Machine-learning estimates (not simulated directly).

ML-r2SCAN run on In/β-Ga₂O₃(010) stack finished: interface energy E_int = 1.00 J/m^2
ML-r2SCAN run on TaN/AlSb(001) stack finished: interface energy E_int = -0.82 J/m^2
ML-r2SCAN run on YPb₂/GaN(0001) stack finished: interface energy E_int = 0.60 J/m^2
ML-r2SCAN run on Li/4H-SiC(0001) stack finished: interface energy E_int = 1.21 J/m^2
ML-r2SCAN run on Lu/CdSe(0001) stack finished: interface energy E_int = -2.72 J/m^2
ML-r2SCAN run on Er on 3C-SiC(001) finished: interface energy E_int = 0.81 J/m^2
ML-r2SCAN run on YIn₃/AlGaAs₂(001) stack finished: interface energy E_int = 0.12 J/m^2
ML-r2SCAN run on Sc₅Si₃/InP(100) stack finished: interface energy E_int = -0.70 J/m^2
ML-r2SCAN run on Ti₃Pt/α-Ga₂O₃(0001) stack finished: interface energy E_int = -3.87 J/m^2
ML-r2SCAN run on Pt₃Si/ZnSe(001) stack finished: interface energy E_int = 1.04 J/m^2
ML-r2SCAN run on YIn₃/AlAs(001) stack finished: interface energy E_int = 0.26 J/m^2
ML-r2SCAN run on ZrBi/InGaP₂(001) stack finished: interface energy E_int = -0.14 J/m^2